formula  theory  remark  Young modulus [GPa]
a-Ti–Ge–O (21 at.% Ti, 12.3 at.% Ge and 66.7 at.% O)  ML-r2SCAN+rVV10  a learned potential made the glass  89
a-CoCrB (atomic ratio Co:Cr:B = 40:8:52)  ML-DFT-r2SCAN  a learned potential made the glass; the modulus is about 15% above a fully relaxed glass's  234
a-Si–Al–K–O (23.1 at.% Si, 9.3 at.% Al, 4.9 at.% K and 62.7 at.% O)  ML-r2SCAN+rVV10  a learned potential made the glass  60
amorphous Fe58Si12B17W13  ML-DFT-r2SCAN  a learned potential made the glass; the modulus is about 15% above a fully relaxed glass's  183
AlMoSi amorphous alloy (atomic ratio Al:Mo:Si = 64:10:26)  ML-DFT-r2SCAN  a learned potential made the glass; the modulus is about 15% above a fully relaxed glass's  115
HfBiAs amorphous alloy (atomic ratio Hf:Bi:As = 51:23:26)  ML-r2SCAN+rVV10  a learned potential made the glass  77
a-GeSbSe (atomic ratio Ge:Sb:Se = 9:9:82)  ML-r2SCAN+rVV10  a learned potential made the glass  14
a-GeSbTe (atomic ratio Ge:Sb:Te = 21:30:49)  ML-r2SCAN+rVV10  a learned potential made the glass  25
FeZrGaP amorphous alloy (atomic ratio Fe:Zr:Ga:P = 51:25:10:14)  ML-DFT-r2SCAN  a learned potential made the glass; the modulus is about 15% above a fully relaxed glass's  122
a-GeTeSe (atomic ratio Ge:Te:Se = 11:9:80)  ML-r2SCAN+rVV10  a learned potential made the glass  13
amorphous Ta39Ga35Ti26 oxide  ML-r2SCAN+rVV10  a learned potential made the glass  96
a-Hf–Si–O–N (31.9 at.% Hf, 7 at.% Si, 27.5 at.% O and 33.6 at.% N)  ML-r2SCAN+rVV10  a learned potential made the glass  164
a-Al–Zn–Ti–O (33.5 at.% Al, 4.4 at.% Zn, 2.4 at.% Ti and 59.6 at.% O)  ML-r2SCAN+rVV10  a learned potential made the glass  150
amorphous Fe77B20C3  ML-DFT-r2SCAN  a learned potential made the glass; the modulus is about 15% above a fully relaxed glass's  181
amorphous Fe64B15Co9W12  ML-DFT-r2SCAN  a learned potential made the glass; the modulus is about 15% above a fully relaxed glass's  175
amorphous Ni oxynitride with 67% N  ML-r2SCAN+rVV10  a learned potential made the glass  107